## single-layer TiS3 supported on Co(10-10)
ML-r2SCAN+rVV10 results
Wad (unrelaxed): 3.09 J/m2

## NaSrAs (space group P4/nmm, no. 129), As interstitial migration, path: the easiest
ML-r2SCAN+rVV10 on a learned potential's paths results
migration energy ΔEm: 0.68 eV

## non-crystalline Ti0.48Si0.44Y0.08O1.96
ML-r²SCAN results
remark: a learned potential made the glass
formation energy: -3.02 eV per atom

## Sc3AlC (space group Pm-3m, no. 221)
ML-r²SCAN results
K0: 105 GPa

## SrAg2MnS4 (space group I-42m, no. 121)
ML-r²SCAN results
modulus of rigidity (G): 14.3 GPa

## Fm-3m GdSb(100) on Fd-3m Ge(110)
ML-r2SCAN+rVV10 results
remark: this method failed a lab check
interface separation energy: 1.05 J/m2

## a-SiO2/(Ra,Zr)Ox/a-HfO2 (Ra:Zr = 50:50 in the interlayer)
ML-r²SCAN results
remark: a learned potential made the glass; this method failed a lab check; the HfO2 is largely crystalline
Vth change: -0.739 V

## K2NaPaNb2P6 (space group P-1, no. 2), temperature: 300
ML-r2SCAN+rVV10 results
direction-averaged phonon thermal conductivity of the isotopically pure crystal at room temperature from the Boltzmann transport equation with r2SCAN: 2.08 W m-1 K-1

## ScIn10Sn2Sb3S19 (space group Cmc21)
ML-HSE06 results
predicted electronic band gap: 1.53 eV

## Li4IrO4 (space group P2/c, no. 13), O interstitial migration, path: the easiest
ML-r2SCAN on a learned potential's paths results
migration energy ΔEm: 0.99 eV

## NaInGe (space group F-43m), (111) surface
ML-r2SCAN+rVV10 results
vacuum work function: 2.76 eV

## interface of SiGe (Ge fraction 0.90625) with SiGe (Ge fraction 0.6875), strained to In0.625Ga0.375P (001)
ML-HSE06 + spin-orbit coupling results
remark: this method failed a lab check
conduction band step from the first layer to the second layer: -0.08 eV

## W3Zn–a-SiO2 interface
ML-r²SCAN results
remark: a learned potential made the glass; this method failed a lab check
metal gate effective work function: 4.10 eV

## InCdSb (space group P4/mmm), (101) surface
ML-r²SCAN results
vacuum work function: 4.11 eV

## ZrSc2Ag (space group P4mm)
ML-r²SCAN results
Drude plasma energy ħΩ_p: 3.01 eV

## interface of β-Al0.25In0.5Ga1.25O3 with β-(Al0.125Ga0.875)2O3, strained to β-AlGaO3 (001)
an ML model of a dielectric-dependent hybrid + spin-orbit coupling results
remark: this method failed a lab check
conduction band step from the first layer to the second layer: 0.52 eV

## Mn7O8 (space group P-1, no. 2)
ML-r2SCAN+U results
hole effective mass mh*: 3.6 m_e

## LiTaSiO5 (0 0 1) surface (space group Pnma, no. 62), from the bulk band edges
ML-r²SCAN results
E_vac − E_VBM: 7.91 eV

## Y4N3H3 (0 0 1) surface (space group C2/m, no. 12)
ML-r²SCAN results
E_vac − E_VBM: 4.54 eV

## CaSi(BO3)2 (space group R-3), S on O's site
ML-HSE06 results
remark: further charges may be stable
(+/0) level relative to the valence band maximum: 1.78 eV

## a-Fe0.5Co0.2Zr0.15Al0.15
ML-r²SCAN results
remark: a learned potential made the glass
formation energy: -0.05 eV per atom

## ZrNI (0 0 1) surface (space group P4/nmm, no. 129), from the bulk band edges
ML-r2SCAN+rVV10 results
E_vac − E_VBM: 5.67 eV

## YPd (1 1 0) surface (space group Pm-3m, no. 221)
ML-r²SCAN results
vacuum work function: 3.21 eV

## Pt3Sn(111)/MoO2(010)
ML-r2SCAN+rVV10 results
remark: this method failed a lab check
work of interfacial separation per unit area: 0.85 J/m2